The following values are all machine-learning estimates of the named functional's results, rather than calculations or measurements. Some random noise has been added.

In estimated DFT (r2SCAN), the segregation energy (best interface site versus semiconductor bulk, negative values favour pile-up) associated with Pt at an interstitial site at the junction of Nb3Ge and Si(111) (remark: an idealized interface) is -2.1 eV.
If estimated DFT (r2SCAN) is used for the F interstitial sitting between the Ni3Ge film and the Si(110) surface (remark: an idealized interface), the resulting dopant segregation energy (positive if the dopant prefers the semiconductor interior to every interface site) is -1.6 eV.
The estimated r²SCAN+rVV10 prediction for the relaxed interfacial work of separation of the interface between Ir(111) and Ti-terminated Ti5Si3(10-11) containing P at a dose of 9.0e14 cm^-2 (remark: this method has passed no lab check, and failed one on pairs that react) is 3.20 J/m².
The table lists the estimated hybrid DFT (HSE06) binding energy (positive if they attract) (between neutral defects) for the Sn-Sr pair (Sn_Ge–Sr_Si) in zinc-blende Si0.5Ge0.5 (F-43m, #216, an ordered alloy) as about 0.1 eV.
With estimated r²SCAN+rVV10, the separation energy per unit area (after relaxation, impurity kept on the side that minimizes the energy) for Cu(111) on Ti-terminated TiB2(0001) with Cl impurities at 7.0e14 cm⁻² where the two meet (remark: this method has passed no lab check, and failed one on pairs that react) is about 0.5 J/m².
As for Te occupying one Si site at the interface that Si(111) forms with ZrGe (remark: an idealized interface), the minimum segregation energy (interface minus semiconductor interior, at the most favourable site) with estimated DFT (r2SCAN) comes out at about -1.5 eV.
For a film of Cu(111) on LiTaO3(10-10) with C at 3.6 atoms per nm² at the interface (remark: not checked against measurements), the relaxed film-substrate work of separation expected from estimated DFT (r2SCAN) is 0.7 J/m².
The relaxed interfacial work of separation obtained with estimated r²SCAN+rVV10 for the Cr(110)/NbB(111) stack with Ti at 8.1 atoms per nm² between the layers (remark: this method has passed no lab check, and failed one on pairs that react) is 3.3 J/m².
Going by estimated DFT (r2SCAN), the relaxed separation energy per unit area for the Mo(110)/W2C(111) interface after the addition of 4.1 atoms/nm² of Cr (remark: not checked against measurements) should be 4.46 J/m².
According to estimated hybrid DFT (HSE06), the binding energy E_b for neutral pair from neutral constituents (positive if bound) for a substitutional Ni atom paired with a substitutional Y atom in Si equals 2.1 eV.
Using estimated hybrid DFT (HSE06), we find that the pair binding energy (neutral defects, isolated defects minus complex) for a Nb–Mo defect pair (Nb_N–Mo_Si) in sinoite (disilicon dinitride oxide) is 2.1 eV.
Turning to Ir(001) on β-gallia-structured Al2O3(100) with 1 ML of B where the two meet (remark: this method failed a lab check: a work of adhesion's change between two substrates), the estimated r²SCAN+rVV10 relaxed separation work amounts to 1.2 J/m².
Estimated hybrid DFT (HSE06) interstitial detachment energy (cost of moving the added interstitial far from the cluster, all species neutral) for an interstitial H atom held at a vacant site bordered by two N in substitutional positions in germanium: about 2.5 eV.
The estimated hybrid DFT (HSE06) prediction for the binding energy (positive if they attract) (between neutral defects) of a pair made of a silver substitutional on germanium and a lithium interstitial defect in zinc-blende Si0.5Ge0.5 (ordered alloy) is 1.05 eV.
Within estimated DFT (r2SCAN), the relaxed work of separation (cost per unit area of detaching the film, with the impurity on the more favourable face) for the Co(0001)/Si2N2O(110) stack with 0.40 ML of F between the layers (remark: not checked against measurements) comes to about 1.01 J/m².
What does estimated hybrid DFT (HSE06) give for the Eb for neutral defects (positive if bound) of a complex of a Br atom occupying an O lattice site and a S interstitial (Br_O–S_i) in m-HfO2? 3.26 eV.
Turning to C occupying one Si site at the Si(111) face beneath a layer of ScZn12 (remark: an idealized interface), the estimated DFT (r2SCAN) energy of segregation (dopant at the optimal interface site minus dopant in the semiconductor) amounts to about -0.5 eV.
